Properties predicted by machine learning:

With ML-DFT (r2SCAN), we obtain for Rb6CoTe4 (space group P63mc) (at 300 K) a heat-capacity-weighted anharmonic phonon linewidth as a percentage of frequency of 3.2. With ML-DFT (r2SCAN), we obtain for CuCaS₂ (space group P2₁2₁2₁, #19) (at T = 300 K) a lattice thermal diffusivity of 0.7 mm²/s. With ML-DFT (r2SCAN), we obtain for PdIr₅Y₆ (space group Immm, #71) a formation energy E_f calculated with spin–orbit coupling (SOC) of -0.9 eV/atom. With ML-DFT (r2SCAN), we obtain for AgRh₂Si (space group P3̄m1, #164) a 700–1350 nm absorption cross section per volume of a sphere in water in the small-particle limit of 5.7 μm²/μm³. With ML-DFT (r2SCAN), we obtain for Ga₂Sr₃N₄ (space group C2/c, #15) an estimated direct band gap of 2.2 eV. Calculations on RuGe₂O₄ (space group P4̄2₁m, #113) with ML-r2SCAN+rVV10 shifted to the HSE06 gap yield a refractive index extrapolated to infinite wavelength of 2.5. With ML-r2SCAN+rVV10, we obtain for BiCaO2Cl (space group P21/m) an energy separation between the two lowest conduction bands of 0.4 eV. Calculations on the point defect Gd_Hf in HfGe₂O₆ (space group C2/c, #15) with ML-hybrid DFT (HSE06) (remark: further charges may be stable; 4f levels left out) yield a (0/-1) CTL below the CBM of 4.7 eV. Calculations on Sn₃Ni₂IrLa₃ (space group P6̄2m, #189) with ML-DFT (r2SCAN) yield a ΘD of 258 K. Calculations on SnMn₂Zr₃ (space group P4/mmm, #123) with ML-DFT (r2SCAN) yield a spin wave (SW) bandwidth WSW of 305 meV. With ML-r2SCAN+rVV10, we obtain for BiLa₄AsSe₂ (space group P2/m, #10) a 13 component of the elastic stiffness tensor in Voigt notation of 50 GPa. Calculations on Ni2Si2AsP3 (space group C2) with ML-DFT (r2SCAN) yield a lower limit of lattice thermal conductivity of 1.2 W/mK.